Estimates for ideal, clean interfaces

formula, method, remark, result
film of Al(111) on Y-terminated YB2(0001), ML-r2SCAN+rVV10, "this method has passed no lab check, and failed one on pairs that react", interfacial cleavage energy 2.4 J/m²
tetragonal MnPd(110) grown on tetragonal AgAlSe2(110), ML-r2SCAN+rVV10, this method failed a lab check: work of separation, work of separation (WoS) 1.5 J/m²